Machine-learning estimates, not calculations

* Pm-3m Ti3AlN(111) on Fm-3m Al(110): ML-estimated r²SCAN+rVV10 work of separation 2.9 J/m²
* rhombohedral PdCoO$_2$(0001)/rhombohedral ZnTiO$_3$(0001) interface: ML-estimated r²SCAN+rVV10 (remark: this method failed a lab check: work of separation) work of separation 2.6 J/m²
* cubic Cu$_3$Au(110)/HfO$_2$(011) [Pbca] interface: ML-estimated r²SCAN+rVV10 (remark: this method failed a lab check: work of separation) work of separation 1.4 J/m²
* scheelite-type CaWO$_4$(001)/cubic BeSe(100) interface: ML-estimated r²SCAN+rVV10 work of separation 1.1 J/m²
* Sr(111) on SrMoO3(110) (cubic perovskite structure): ML-estimated r²SCAN+rVV10 (remark: this method has passed no lab check, and failed one on pairs that react) work of separation 1.5 J/m²
* P-Ti$_3$AlC(100)/rhombohedral RbDyS$_2$(0001) interface: ML-estimated r²SCAN+rVV10 (remark: this method failed a lab check: work of separation) work of separation 0.3 J/m²
* P4/nmm LaCuOS(102) on Cmc21 Ge2ON2(110): ML-estimated r²SCAN+rVV10 work of separation 1.4 J/m²
* tetragonal Ta$_2$Ni(211)/hexagonal CuScO$_2$(10$\bar{1}$0) interface: ML-estimated r²SCAN+rVV10 (remark: this method failed a lab check: work of separation) work of separation 2.2 J/m²
* P4/mbm Nb3Si2(100) on Fm-3m PrH2(111): ML-estimated r²SCAN+rVV10 work of separation 2.2 J/m²
* cubic YIr$_2$(111)/cubic CdTe(111)A interface: ML-estimated r²SCAN+rVV10 (remark: this method failed a lab check: work of separation) work of separation 2.2 J/m²
* Cmc21 MoP2(111) on Fm-3m NiSi2(111): ML-estimated r²SCAN+rVV10 work of separation 1.9 J/m²
* P6/mmm YB2(11-20) on Pnnm OsP2(101): ML-estimated r²SCAN+rVV10 (remark: this method failed a lab check: work of separation) work of separation 3.2 J/m²
* Cr(110)/Sc$_2$Si$_2$O$_7$(110): ML-estimated r²SCAN+rVV10 (remark: this method failed a lab check: a work of adhesion's change between two substrates) work of separation 1.3 J/m²
* trigonal SrMg$_2$As$_2$(0001)/tetragonal Li$_2$CN$_2$(100) interface: ML-estimated r²SCAN+rVV10 work of separation 0.7 J/m²
* orthorhombic perovskite BaTiO$_3$(100)/tetragonal Pb$_2$ZrTiO$_6$(110) [perovskite (100)] interface: ML-estimated r²SCAN+rVV10 work of separation 2.5 J/m²
* I4/mcm Ta5Si3(110) on P63/m Nb3Se4(10-10): ML-estimated r²SCAN+rVV10 work of separation 2.2 J/m²
* Li(110)/B-terminated ScB$_2$(0001): ML-estimated r²SCAN+rVV10 (remark: this method has passed no lab check, and failed one on pairs that react) work of separation 4.2 J/m²
* cubic SrPd$_2$(110)/cubic CdSe(110) interface: ML-estimated r²SCAN+rVV10 (remark: this method failed a lab check: work of separation) work of separation 1.5 J/m²
* CuPd(110) on TiN(001) (rock salt structure): ML-estimated r²SCAN+rVV10 (remark: this method has passed no lab check, and failed one on pairs that react) work of separation 2.2 J/m²
* orthorhombic Pd$_3$S(110)/orthorhombic KO(010) interface: ML-estimated r²SCAN+rVV10 (remark: this method failed a lab check: work of separation) work of separation 1 J/m²
* P-62m Pd2Si(10-10) on P63/mmc Co(10-11): ML-estimated r²SCAN+rVV10 work of separation 3.6 J/m²
* tetragonal NbRu(101)/cubic GaP(110) interface: ML-estimated r²SCAN+rVV10 (remark: this method failed a lab check: work of separation) work of separation 2.9 J/m²
* I-4 Ni3P(100) on Pnnm PtGe2(101): ML-estimated r²SCAN+rVV10 work of separation 2.7 J/m²
* Pm-3m RuAl(100) on P63/mmc Hf2S(10-12): ML-estimated r²SCAN+rVV10 work of separation 5.3 J/m²
* P63/mmc AuSn(10-11) on Fm-3m Ag(110): ML-estimated r²SCAN+rVV10 work of separation 1.9 J/m²
* B2 TbZn(100)/hexagonal BN(0001) interface: ML-estimated r²SCAN+rVV10 (remark: this method failed a lab check: work of separation) work of separation 0.9 J/m²
* trigonal CaCd$_2$P$_2$(0001)/t-ZrO$_2$(101) interface: ML-estimated r²SCAN+rVV10 work of separation 0.7 J/m²
* tetragonal Fe$_2$B(101)/orthorhombic LaRh(010) interface: ML-estimated r²SCAN+rVV10 work of separation 2.5 J/m²
* cubic AcH$_2$(111)/orthorhombic Cu$_2$SnTe$_3$(101) interface: ML-estimated r²SCAN+rVV10 work of separation 1.4 J/m²
* cubic YZn(100)/tetragonal Cu$_2$ZnSnSe$_4$(100) interface: ML-estimated r²SCAN+rVV10 (remark: this method failed a lab check: work of separation) work of separation 3.1 J/m²
* orthorhombic Mo$_2$C(010)/orthorhombic Ta$_5$B$_6$(010) interface: ML-estimated r²SCAN+rVV10 work of separation 5.5 J/m²
* Cu(001)/LaAlO$_3$(10$\bar{1}$0): ML-estimated r²SCAN+rVV10 (remark: this method failed a lab check: a work of adhesion's change between two substrates) work of separation 1 J/m²